Estimated by a model fitted to DFT

Ba(110)/TiN(001) interface | ML-predicted r²SCAN+rVV10 (remark: this method has passed no lab check, and failed one on pairs that react) | work of separation: 0.93 J/m²
hexagonal Mg(10-11)/tetragonal TiAlN2(001) [rock salt (100)] interface | ML-predicted r²SCAN+rVV10 | work of separation: 1.55 J/m²
tetragonal Hf3Ge(110)/cubic MgAu(110) interface | ML-predicted r²SCAN+rVV10 | work of separation: 3.12 J/m²
tetragonal Ti5Se4(110)/orthorhombic Cu3Ge(100) interface | ML-predicted r²SCAN+rVV10 | work of separation: 1.34 J/m²
anti-ThCr2Si2-type Gd2BiO2(001)/rhombohedral Ni3Se2(10-11) interface | ML-predicted r²SCAN+rVV10 | work of separation: 2.23 J/m²
MAX-phase Ti2GaN(0001)/monoclinic Cu2SiSe3(010) interface | ML-predicted r²SCAN+rVV10 (remark: this method failed a lab check: work of separation) | work of separation: 3.41 J/m²
C40 NbGe2(0001)/rock-salt ThSe(100) interface | ML-predicted r²SCAN+rVV10 | work of separation: 2.07 J/m²
tetragonal Cu2CdSnS4(001)/rhombohedral LaAlO3(01-12) interface | ML-predicted r²SCAN+rVV10 | work of separation: 1.22 J/m²
hcp Os(10-11)/hexagonal Be(0001) interface | ML-predicted r²SCAN+rVV10 | work of separation: 4.89 J/m²
TiAl(101) on RuB2(210) (ruthenium diboride structure) | ML-predicted r²SCAN+rVV10 (remark: this method has passed no lab check, and failed one on pairs that react) | work of separation: 3.95 J/m²
rhombohedral PdCoO2(01-12)/tetragonal Ti2N(210) interface | ML-predicted r²SCAN+rVV10 | work of separation: 3.89 J/m²
I4/mmm In(101) on P-6m2 GaSe(0001) | ML-predicted r²SCAN+rVV10 (remark: this method failed a lab check: work of separation) | work of separation: 0.33 J/m²
Co(0001)/Ti5Si3(10−10) interface | ML-predicted r²SCAN+rVV10 (remark: this method has passed no lab check, and failed one on pairs that react) | work of separation: 4.4 J/m²
Cmcm NbB(010) on P63mc AlN(10-10) | ML-predicted r²SCAN+rVV10 (remark: this method failed a lab check: work of separation) | work of separation: 2.96 J/m²
Im-3m Ta(110) on Im-3m Cr(110) | ML-predicted r²SCAN+rVV10 | work of separation: 4.32 J/m²
bcc V(110)/hexagonal BaAg5(11-21) interface | ML-predicted r²SCAN+rVV10 | work of separation: 2.48 J/m²
fcc Al(100)/tetragonal PdHg(101) interface | ML-predicted r²SCAN+rVV10 | work of separation: 2.55 J/m²
Pm-3m YAg(111) on C2/m HgCdO2(11-1) | ML-predicted r²SCAN+rVV10 (remark: this method failed a lab check: work of separation) | work of separation: 3.22 J/m²
CoAl(110) on Ga2O3(11−20) (corundum structure) | ML-predicted r²SCAN+rVV10 (remark: this method failed a lab check: a work of adhesion's change between two substrates) | work of separation: 2.02 J/m²
tetragonal MnPd(110)/cubic BeS(111)B interface | ML-predicted r²SCAN+rVV10 (remark: this method failed a lab check: work of separation) | work of separation: 1.22 J/m²
hexagonal C(0001)/tetragonal Cu2ZnGeSe4(101) interface | ML-predicted r²SCAN+rVV10 (remark: this method failed a lab check: work of separation) | work of separation: 0.23 J/m²
hexagonal Ti(0001)/rhombohedral BiI3(0001) interface | ML-predicted r²SCAN+rVV10 (remark: this method failed a lab check: work of separation) | work of separation: 1.56 J/m²
orthorhombic Ag2BaSnS4(001)/tetragonal CaO2(001) interface | ML-predicted r²SCAN+rVV10 | work of separation: 0.33 J/m²
NaCl-type ThGe(100)/cubic Tl2PtCl6(100) interface | ML-predicted r²SCAN+rVV10 (remark: this method failed a lab check: work of separation) | work of separation: 0.6 J/m²
Cmcm ScSi(010) on Fm-3m DyH2(111) | ML-predicted r²SCAN+rVV10 | work of separation: 1.46 J/m²
tetragonal HgCdTe2(001) [zincblende (100)]/cubic CaO(100) interface | ML-predicted r²SCAN+rVV10 | work of separation: 0.44 J/m²
I4/mcm CoSn2(101) on P-3m1 SnS2(0001) | ML-predicted r²SCAN+rVV10 (remark: this method failed a lab check: work of separation) | work of separation: 0.48 J/m²
β-Ta2N(11-2-1)/rock-salt PaAs(100) interface | ML-predicted r²SCAN+rVV10 | work of separation: 2.73 J/m²
Fd-3m ZrMo2(111) on I4/mcm Co2B(110) | ML-predicted r²SCAN+rVV10 | work of separation: 5.07 J/m²
Fm-3m Ag(110) on Pm-3n Mo3Si(110) | ML-predicted r²SCAN+rVV10 | work of separation: 3.27 J/m²
rhombohedral RbTbS2(10-14)/tetragonal LaCuOSe(100) interface | ML-predicted r²SCAN+rVV10 | work of separation: 0.99 J/m²
cubic BaS(100)/orthorhombic MgB4(101) interface | ML-predicted r²SCAN+rVV10 | work of separation: 1.41 J/m²